Estimates from a network trained on simulations for materials that may not exist (not first-principles results):

ML-r2SCAN+rVV10 with HSE06 band edges gives a film of cubic ScPt(110) on orthorhombic SrSnO3(010) (remark: this method failed a lab check) an electron barrier of -0.04 eV.

ML-r2SCAN+rVV10 with HSE06 band edges predicts that a film of delafossite PtCoO2(01-12) on rhombohedral LaAlO3(10-14) (remark: this method failed a lab check) has an electron barrier of 2.03 eV.

ML-r2SCAN+rVV10 with HSE06 band edges predicts that a film of H-phase Ti2AlN(0001) on cubic InSb(111)A (remark: this method failed a lab check) has an electron barrier of -0.02 eV.

ML-r2SCAN+rVV10 with HSE06 band edges gives a film of orthorhombic HfSi2(010) on monoclinic ZnAs2(100) (remark: this method failed a lab check) an electron barrier of 0.51 eV.

ML-r2SCAN+rVV10 with HSE06 band edges predicts that P63/mmc Lu(0001) on Fm-3m Xe(111) (remark: this method failed a lab check) has an electron barrier of 1.88 eV.

ML-r2SCAN+rVV10 with HSE06 band edges predicts that a film of CsCl-type YAg(100) on tetragonal Sr4P2O(101), coincidence cell 3 (remark: this method failed a lab check) has an electron barrier of 0.20 eV.

ML-r2SCAN+rVV10 with HSE06 band edges gives a film of tetragonal VNi3(112) on rhombohedral NaInSe2(11-20), coincidence cell 2 (remark: this method failed a lab check) an electron barrier of -0.11 eV.

ML-r2SCAN+rVV10 with HSE06 band edges predicts that a film of monoclinic TaSe3(001) on β-TeO3(01-12) (remark: this method failed a lab check) has an electron barrier of 0.00 eV.

ML-r2SCAN+rVV10 with HSE06 band edges predicts that P-3m1 Ti2O(01-11) on P4/nmm WO3(001) (remark: this method failed a lab check) has an electron barrier of -0.95 eV.

ML-r2SCAN+rVV10 with HSE06 band edges gives Immm V3B4(001) on R-3m Ca2AsI(0001) (remark: this method failed a lab check) an electron barrier of 0.74 eV.

ML-r2SCAN+rVV10 with HSE06 band edges predicts that a film of hexagonal Hf(0001) on monoclinic TaON(100) (remark: this method failed a lab check) has an electron barrier of 0.30 eV.

ML-r2SCAN+rVV10 with HSE06 band edges gives P63/mmc Ru(0001) on Fm-3m SrO(100) (remark: this method failed a lab check) an electron barrier of 2.15 eV.